Properties predicted by machine learning for real and hypothetical materials (not simulated directly)

| compound | space group | case | method | remark | result |
|---|---|---|---|---|---|
| Ga₀.₂₅In₀.₇₅As/ZnTe₀.₆₈₇₅Se₀.₃₁₂₅ grown on AlSb(001) | - | - | ML-HSE06 with spin–orbit coupling | this method failed a lab check | hole barrier from the first layer into the second 0.25 eV |
| SrO2 | I4/mmm | (101) surface | ML-r²SCAN+U+rVV10 | - | ionization energy 4.50 eV |
| LiAlSi2O6 | P21/c | (100) surface, from the bulk band edges | ML-r²SCAN+U | - | ionization energy 8.51 eV |
| Bi5 Zn7 | C2/m | - | ML-r²SCAN+rVV10 | - | energy of formation 0.12 eV/atom |
| Ba1 C1 N2 | Pnnm | - | ML-r²SCAN+rVV10 | without LO-TO splitting | top optical phonon 2077 cm-1 |
| Fe5NiB2 | I4/mcm | B and Ni on each other's sites, charge: 0 | ML-r²SCAN | - | energy to exchange two nearby atoms 1.62 eV |
| Ga₀.₅Al₀.₅As/Al₀.₃₁₂₅In₀.₆₈₇₅As grown on InP(110) | - | - | ML-HSE06 with spin–orbit coupling | this method failed a lab check | hole barrier from the first layer into the second -0.04 eV |
| Pt2 Re1 Si1(110) surface | Cmcm | - | ML-r²SCAN | - | work function 5.01 eV |
| Bi3 I6 Te2 Tl1 | C2 | - | ML-r²SCAN+rVV10 | - | shear modulus 6.9 GPa |
| Ir1 Rh6 V1 | R3̄m | - | ML-HSE06 | - | predicted band gap 0.00 eV |
| Sr4TaAlBi2O11 | P21/c | - | ML-r²SCAN | - | electronic permittivity 4.68 |
| Ga27 Li1 O36 Pu4 | P31m | - | ML-r²SCAN | - | energy of formation -2.08 eV/atom |